Machine-learning estimates for possibly hypothetical materials.

ML-HSE06+SOC gives In₀.₆₂₅Al₀.₃₇₅As₀.₄₃₇₅P₀.₅₆₂₅/Ga₀.₃₁₂₅In₀.₆₈₇₅P, coherently strained to (001)-oriented GaAs (remark: this method failed a lab check) a valence band offset Ev(In₀.₆₂₅Al₀.₃₇₅As₀.₄₃₇₅P₀.₅₆₂₅) − Ev(In₀.₆₈₇₅Ga₀.₃₁₂₅P) of 0.1 eV.
ML-RPBE gives the (100) surface of Al4AsP3 (space group P-43m) a RPBE-calculated hydrogen adsorption energy ΔE_H* of 0.4 eV.
ML-r2SCAN+rVV10 gives Ni(111) on Ta2C(01−12) (anti-CdI2 structure) (remark: this method failed a lab check) an interface separation energy of 4.2 J/m^2.
ML-DFT-r2SCAN predicts that Pt₄Ca₃Si₂ (space group C2/m) has a B0 of 92 GPa.